Machine-learning estimates, not calculations

Compound  Symmetry  Case  Method  Result
diamond cubic Si  Fd-3m  Li_Si-Se_Si pair  ML-predicted HSE06  binding energy (positive if they attract) (Li_Si(-1) + Se_Si(+1) → Li_Si–Se_Si(0)) 1.93 eV
β-Ga2O3  -  Zr_Ga-F_i complex  surrogate HSE06  binding energy of the pair in charge state 0 1.01 eV
monoclinic HfO2  P21/c  nearest-neighbor pair of P in place of one O atom and I in place of one O atom  surrogate HSE06  energy lowering upon pairing, I_O(+1) + P_O(+1) → I_O–P_O(+2) 1.27 eV
alpha-Al2O3  -  complex of Be at an Al site and substitutional Cd on the Al sublattice  ML-estimated HSE06  pair binding energy for a Fermi level at the conduction band's bottom -0.32 eV
alpha-quartz GeO2  P3121  phosphorus replacing a germanium atom paired with a W_Ge substitution  ML-estimated HSE06  binding energy of the pair in charge state +2 -0.34 eV
4H-SiC  -  gold substitutional on carbon paired with a vanadium substitutional on carbon  ML-predicted HSE06 hybrid DFT  complex binding energy for Fermi energy at the conduction band edge (positive means attraction) 0.46 eV
wurtzite gallium(III) nitride  -  defect pair of a vanadium interstitial defect and a fluorine interstitial defect  ML-predicted HSE06 hybrid DFT  binding energy E_b for F_{i}′ + vanadium_{i}^••• → (F_{i}-vanadium_{i})^•• (positive = bound) 1.92 eV
wurtzite AlN  P63mc  nearest-neighbor pair of Re substituting for Al and Ga in place of one Al atom  ML-predicted HSE06  fixed-charge binding energy for Ga_Al(0) + Re_Al(+1) → Ga_Al–Re_Al(+1) 0.01 eV
zincite (ZnO)  -  V_Zn vacancy next to an extra, interstitial lithium atom  surrogate HSE06  energy released by the reaction v_Zn(-2) + Li_i(+1) → v_Zn–Li_i(-1) 2.51 eV
cubic Y2O3  Ia-3  Zn_Y-H_i pair  estimated HSE06  fixed-charge binding energy for Zn_Y(0) + H_i(+1) → Zn_Y–H_i(+1) 0.63 eV
zinc-blende AlAs  F-43m  V_Al defect and Ag substituting for Al side by side  ML-estimated HSE06  binding energy of the complex formed via Ag_Al(0) + v_Al(0) → Ag_Al–v_Al(0) 0.93 eV
alpha-quartz SiO2  P3221  F substituting for O paired with an extra, interstitial Cu atom  ML-predicted HSE06  binding energy of the +3 complex -1.83 eV
monoclinic ZrO2  -  Nb at a site normally held by Zr next to an interstitial Cu atom  ML-predicted HSE06  binding energy (positive if they attract) (Nb_Zr(-1) + Cu_i(-1) → Nb_Zr–Cu_i(-2)) 0.15 eV
bixbyite In2O3  Ia-3  I in place of one O atom next to a Sn_In substitution  ML-HSE06  binding energy (positive if they attract) (I_O(+1) + Sn_In(+1) → I_O–Sn_In(+2)) -0.55 eV
zinc-blende GaAs  F-43m  one Ga atom in place of a host As atom next to a single Mg atom replacing Ga  surrogate HSE06  binding energy (attraction positive) for Ga_As(+1) + Mg_Ga(-1) + h⁺ → Ga_As–Mg_Ga(+1) 0.84 eV